Estimates, from a fitted model

# ML-estimated volume per atom [Å³ per atom]; ML-estimated Debye θ [K]; ML-estimated coefficient of thermal conductivity [W/(m K)]
NaLaFeC6N6 | 17.17 286 2.7
KDyB5O12F | 12.97 435 2.2
MnP2H16C6I2 | 12.75 211 1.8
SrH2B2O5 | 9.84 466 2.0
Sr2La4SnSe10 | 27.4 225 0.67
hexagonal POs2 [P63/mmc] | 13.49 368 20
EuBr3 (europium(III) bromide) | 30.1 149 1.1
Te2GeO5 | 14.98 292 3.2
SrHo2ZnO5 | 13.17 409 2.1
Na6Ge2O7 | 13.83 419 3.3
CdH4In6O2N4 | 14.53 293 4.5
Rb4GeS4 | 31.7 170 0.73
Si10H10ClNO2 | 15.37 316 2.7
K2RbDyW2O9 | 17.26 273 1.4
KBaAl2F9 | 13.30 374 1.8
ReBi | 21.9 175 10
H7PO6 | 8.98 386 1.2
LaSe3 | 26.0 216 6.0
GeH8N2F5 | 8.39 356 1.7
Mg0.8Co0.2O | 9.50 800 11
ZnCoAuO4 | 11.27 344 4.0
trigonal HoAl3Cl12 [P3112] | 30.1 167 0.9
K6Al24PdS26Cl | 23.4 318 1.6
F2H2IOPb6 | 21.8 133 2.7
AsSeNF6 | 15.97 174 1.0
SrAl2Te2Se2 | 29.6 213 1.2
Cu4OF6 | 11.47 350 2.4
tetragonal RbBeAs [P4/nmm] | 24.4 289 5.9
K3Eu3Zn | 49.5 121 3.4
Rb2Ti4H14Se8CuN6 | 16.16 227 1.3
NaInTe2O8 | 12.23 406 5.2
AgBiW2S8 | 21.6 208 1.3